Surrogate-model predictions for known or invented materials (not calculations):

Formula; Symmetry; Theory; Resistivity ρ at 300 K [μΩ cm]
ZrCu₂Ga₃ intermetallic; Cmmm; ML-PBEsol; 14.2
dysprosium manganese silicide Dy₂Mn₃Si₅; P4/mnc; ML-r2SCAN; 116
Zr7Sc4ZnPd6Rh; F-43m; ML-r2SCAN; 138
Ti5Ni3; R-3m; ML-r2SCAN; 108
silver manganese selenide AgMnSe₂; R3m; ML-r2SCAN; 94
TiBPd; P-1; ML-r2SCAN; 47
CaLa3Ni; C2/m; ML-r2SCAN; 170
HfCuGa₂ intermetallic; P4/nmm; ML-r2SCAN; 16.0
MgTaRu₂ intermetallic; P4/mmm; ML-r2SCAN; 8.8
Ba₅Sr₅Ca₂ intermetallic; C2/m; ML-r2SCAN; 62
Ca2Pd4AuSb3; P-4m2; ML-r2SCAN; 36.1
calcium rhodium boride CaRhB; P4/nmm; ML-r2SCAN; 22.3
Sc3RhSnAl2Ge2; Amm2; ML-r2SCAN; 54
Fe4Ru5Rh3Sn4; P-43m; ML-r2SCAN; 21.9
Ni8Ir; I4/mmm; ML-PBEsol; 4.43
Zr₁₀Ti₅AlSn₂Bi₉; P6₃/mcm; ML-PBEsol; 85